formula	symmetry	method	predicted band-gap energy [eV]
orthorhombic Se2SiTe2	#29	ML-DD-r2SCANH with spin-orbit coupling	1.47